Estimated by a model fitted to DFT

| crystal | method | remark | work of separation [J/m2] |
|---|---|---|---|
| La(001) on LaAlO3(10−14) (rhombohedral perovskite structure) | ML-estimated r2SCAN+rVV10 | this method failed a lab check: a work of adhesion's change between two substrates | 1.52 |
| HfN (100)/orthorhombic perovskite BaTiO3 (010) | ML-estimated r2SCAN+rVV10 | this method failed a lab check: work of separation | 1.94 |
| interface between Hf (0001) and MgWO4 (−111) (wolframite type) | ML-estimated r2SCAN+rVV10 | this method failed a lab check: a work of adhesion's change between two substrates | 2.94 |
| BP (111)A/hexagonal GaN (0001)B | ML-estimated r2SCAN+rVV10 | - | 5.2 |
| NbIr (110)/YGe3 (001) | ML-estimated r2SCAN+rVV10 | - | 3.84 |
| BaMg2Sb2 (0001)/In4Sn3O12 (001) | ML-estimated r2SCAN+rVV10 | - | 2.21 |
| PtCoO2 (01-12)/Sn (101) | ML-estimated r2SCAN+rVV10 | - | 1.67 |
| TaN (11-20) (P-6m2)/NbGe2 (0001) | ML-estimated r2SCAN+rVV10 | - | 3.62 |